formula & space group & theory & daylight through a 10 nm film [%] \\
\hline
ScNbMo14 & Cmmm, No. 65 & ML-r²SCAN & 14.4 \\
Al$_{2}$ZnGa$_{10}$Ni$_{3}$Au$_{2}$ & Cmmm & ML-r²SCAN & 14.1 \\
Ba$_{2}$CaAl$_{3}$Sn$_{4}$ & P-4m2 & ML-r²SCAN & 21.7 \\
Ca$_{2}$Zr$_{2}$Zn$_{3}$Sn$_{5}$Ru$_{2}$ & Fddd & ML-r²SCAN & 23.6 \\
Y$_{4}$Fe$_{3}$BRu$_{4}$ & Cmc2$_{1}$ & ML-r2SCAN+rVV10 & 20.2 \\
SrAg$_{2}$LiGa & I-4m2 & ML-r²SCAN & 40.7 \\
PtZrAu$_{6}$ & Pmm2 & ML-r²SCAN & 23.7 \\
Ca3Mg4Co5Pt6Pb3 & Cmmm & ML-r²SCAN & 26.7 \\